Estimates for ideal, clean interfaces

## Na4OI2 (001) covered by KAlF4 (001)
ML-estimated r2SCAN+rVV10 results
work of separation: 0.13 J/m²

## LaYO3 (100) covered by CsBr (110)
ML-estimated r2SCAN+rVV10 results
work of separation: 0.65 J/m²